Estimates from a network trained on simulations for materials that may not exist

crystal	symmetry	method	remark	result
yttrium tellurium oxide glass (Te/(Y+Te) = 0.21)	-	ML-DFT-r2SCAN	a learned potential made the glass	zero-frequency dielectric constant 18
Al2VH2	P6/mmm	ML-PBEsol with spin–orbit coupling	-	resistivity ρ at 300 K 19 μΩ·cm
hexagonal antiperovskite BiBa3N	-	ML-TASK	-	estimated bandgap 1.7 eV
HfHSe	Cm	ML-r²SCAN+rVV10	-	estimated bandgap 0.0 eV